Surrogate-model predictions

Calculations on the TaB2(10-12)/TaMoN(001) interface with surrogate r2SCAN+rVV10 yield a W_sep of 3.1 J/m².
With surrogate r2SCAN+rVV10, we obtain for the Re(0001)/Si-terminated V3Si(111) (A15 structure) interface (remark: this method has passed no lab check, and failed one on pairs that react) a W_sep of 4.9 J/m².
Calculations on the B13C2(0001)/YCu5(0001) interface with surrogate r2SCAN+rVV10 yield a W_sep of 3.6 J/m².
Calculations on the tetragonal PbTiO3(100)/BaCu2O2(001) interface with surrogate r2SCAN+rVV10 yield a W_sep of 2.5 J/m².
Calculations on the CoPt(101)/FePt(001) interface with surrogate r2SCAN+rVV10 yield a W_sep of 4.8 J/m².
With surrogate r2SCAN+rVV10, we obtain for Pm-3m CsBr(110) on I-42d AgAlS2(101) a W_sep of 0.5 J/m².
With surrogate r2SCAN+rVV10, we obtain for the Ta3S2(010)/Zr5Te4(110) interface a W_sep of 0.8 J/m².
With surrogate r2SCAN+rVV10, we obtain for P63/mmc Ti(0001) on Fm-3m Rh(110) a W_sep of 6.2 J/m².